Task: estimate the ML-r2SCAN result for the (10-14) surface plane of CaYAsS (space group R3m, No. 160).
Answer: ionization potential 4.11 eV

Task: estimate the ML-r2SCAN result for the (001) surface of In2Ga3As3S3 (space group Pmm2).
Answer: ionization potential 6.04 eV

Task: estimate the ML-r2SCAN result for the (001) surface plane of LiAcLaTaO$_{6}$ (space group P4/mmm, No. 123).
Answer: ionization potential 5.02 eV

Q: What does ML-r2SCAN give for the (011) surface of AgMgBO3 (space group C2/c)?
A: The ionization potential is 5.29 eV.

Task: estimate the ML-r2SCAN result for the (001) surface of Rb6Th2P12HN25 (space group P-1).
Answer: ionization potential 3.11 eV

Task: estimate the ML-r²SCAN+rVV10 result for the (110) surface plane of Dy$_{2}$NH$_{3}$ (space group Pbcn, No. 60) (remark: 4f levels left out).
Answer: ionization potential 4.47 eV

Task: estimate the ML-r2SCAN result for the (101) surface plane of perovskite lanthanum lutetium oxide.
Answer: ionization potential 4.77 eV

Q: What does ML-r2SCAN give for the (001) surface of H2Zr2O5 (space group C2/m)?
A: The ionization potential is 6.43 eV.

Q: What does ML-r²SCAN+rVV10 give for the (11-23) surface plane of NaAlP$_{2}$Se$_{6}$ (space group P-31c, No. 163)?
A: The ionization potential is 5.90 eV.

Q: What does ML-r²SCAN+rVV10 give for the (10-2) surface plane of CsCSF$_{3}$ (space group P2$_{1}$/c, No. 14)?
A: The ionization potential is 6.13 eV.

Q: What does ML-r²SCAN+rVV10 give for the (010) surface plane of Tl$_{2}$YP$_{2}$S$_{7}$ (space group C2/c, No. 15)?
A: The ionization potential is 5.78 eV.

Task: estimate the ML-r²SCAN+U result for the (001) surface plane of NiGeO$_{3}$ (space group C2/m, No. 12).
Answer: ionization potential 6.67 eV

Q: What does ML-r²SCAN+rVV10 give for the (023) surface plane of BaBi$_{2}$F$_{8}$ (space group C2/m, No. 12)?
A: The ionization potential is 7.45 eV.

Task: estimate the ML-r²SCAN+rVV10 result for the (0001) surface plane of K$_{5}$AgBi$_{2}$ (space group R-3m, No. 166).
Answer: ionization potential 2.50 eV

Task: estimate the ML-r2SCAN result for the (110) surface of Ag3AsO4 (space group P-43n).
Answer: ionization potential 5.94 eV

Task: estimate the ML-r2SCAN result for the (0001) surface plane of Y$_{2}$O$_{3}$ (yttrium sesquioxide) (space group R-3c, No. 167).
Answer: ionization potential 4.25 eV

Q: What does ML-r2SCAN give for the (201) surface of BaSc2F8 (space group C2/m)?
A: The ionization potential is 9.11 eV.

Task: estimate the ML-r2SCAN result for the (100) surface plane of BaZnGeS$_{4}$ (space group I222, No. 23).
Answer: ionization potential 6.33 eV

Q: What does ML-r2SCAN give for the (0001) surface of Er2CI2 (space group P-3m1) (remark: 4f levels left out)?
A: The ionization potential is 5.15 eV.

Task: estimate the ML-r2SCAN result for the (0001) surface plane of NaY$_{2}$Al$_{7}$C$_{7}$ (space group P-6m2, No. 187).
Answer: ionization potential 1.42 eV

Q: What does ML-r²SCAN+rVV10 give for the (100) surface plane of Cs$_{2}$RbBiTe$_{3}$ (space group P2$_{1}$3, No. 198)?
A: The ionization potential is 4.10 eV.

Task: estimate the ML-r²SCAN+rVV10 result for the (100) surface of CaGa2O4 (space group Fd-3m).
Answer: ionization potential 5.64 eV

Task: estimate the ML-r²SCAN+rVV10 result for the (11-20) surface plane of Be$_{4}$MgTe$_{5}$ (space group R3m, No. 160).
Answer: ionization potential 5.53 eV

Task: estimate the ML-r²SCAN+U result for the (100) surface plane of CaBi$_{2}$O$_{4}$ (space group C2/m, No. 12).
Answer: ionization potential 4.82 eV